Machine-learning estimates, not calculations

orthorhombic Ru2Si(100) on top of hexagonal Tb(0001) | estimated r2SCAN+rVV10 | work of separation W_sep: 4.64 J/m²
tetragonal TiH2(101) on top of orthorhombic Sr2Si(001) | estimated r2SCAN+rVV10 (remark: this method failed a lab check: work of separation) | work of separation W_sep: 1 J/m²
fcc Cu(100) on top of orthorhombic Au2O3(010) | estimated r2SCAN+rVV10 (remark: this method failed a lab check: work of separation) | work of separation W_sep: 3.05 J/m²
cubic PdCu3(111) on top of tetragonal CuMnAs(001) | estimated r2SCAN+rVV10 | work of separation W_sep: 3.32 J/m²
cubic MgS(100) on top of orthorhombic Sr3As4(110) | estimated r2SCAN+rVV10 | work of separation W_sep: 0.43 J/m²
monoclinic ZrTe3(10-1) on top of half-Heusler ThNiSn(110) | estimated r2SCAN+rVV10 (remark: this method failed a lab check: work of separation) | work of separation W_sep: 1.81 J/m²
rhombohedral PdCoO2(0001) on top of cubic HfRu(100) | estimated r2SCAN+rVV10 | work of separation W_sep: 6.55 J/m²
In(101)/CuAl2-structured Ta2B(101) | estimated r2SCAN+rVV10 (remark: this method has passed no lab check, and failed one on pairs that react) | work of separation W_sep: 2.77 J/m²
antifluorite Ir2P(100) on top of perovskite KMgH3(100) | estimated r2SCAN+rVV10 (remark: this method failed a lab check: work of separation) | work of separation W_sep: 1.3 J/m²
trigonal Ag2F(10-10) on top of α-Cr2O3(01-12) | estimated r2SCAN+rVV10 (remark: this method failed a lab check: work of separation) | work of separation W_sep: 1.5 J/m²
cubic KCl(110) on top of trigonal BeF2(10-11) | estimated r2SCAN+rVV10 | work of separation W_sep: 0.77 J/m²
orthorhombic Cu3Ge(001) on top of tetragonal CoPt(001) | estimated r2SCAN+rVV10 | work of separation W_sep: 3.7 J/m²
C2/m NbTe2(20-1) on Fm-3m LiBr(100) | estimated r2SCAN+rVV10 (remark: this method failed a lab check: work of separation) | work of separation W_sep: 0.23 J/m²
γ′-Cu3Al(021) on top of α-BaCu2S2(100) | estimated r2SCAN+rVV10 (remark: this method failed a lab check: work of separation) | work of separation W_sep: 2.05 J/m²
tetragonal AgGaSe2(101) on top of tetragonal Th2N2Te(103) | estimated r2SCAN+rVV10 | work of separation W_sep: 0.65 J/m²
Fm-3m NbN(100) on P42/mnm CoGa3(001) | estimated r2SCAN+rVV10 | work of separation W_sep: 2.05 J/m²
I4/mmm MoSi2(001) on Pca21 HfO2(100) | estimated r2SCAN+rVV10 (remark: this method failed a lab check: work of separation) | work of separation W_sep: 1.61 J/m²
cubic MgAu(111) on top of hexagonal Ni3N(11-21) | estimated r2SCAN+rVV10 | work of separation W_sep: 2.61 J/m²
orthorhombic SrCaGe(001) on top of trigonal Pr2O2S(01-11) | estimated r2SCAN+rVV10 | work of separation W_sep: 0.7 J/m²
Ce(001)/Sr-terminated orthorhombic perovskite-structured SrZrO3(010) | estimated r2SCAN+rVV10 (remark: this method failed a lab check: a work of adhesion's change between two substrates) | work of separation W_sep: 1.22 J/m²
hexagonal NdGa2(0001) on top of vacancy-ordered double perovskite Cs2ZrCl6(100) | estimated r2SCAN+rVV10 (remark: this method failed a lab check: work of separation) | work of separation W_sep: 0.42 J/m²
Zn(0001)/rock salt-structured HfN(110) | estimated r2SCAN+rVV10 (remark: this method has passed no lab check, and failed one on pairs that react) | work of separation W_sep: 2.35 J/m²
monoclinic As2Se3(010) on top of orthorhombic PdP2O6(010) | estimated r2SCAN+rVV10 | work of separation W_sep: 0.32 J/m²
tetragonal CdSiAs2(101) on top of rhombohedral CuRhO2(01-12) | estimated r2SCAN+rVV10 | work of separation W_sep: 0.91 J/m²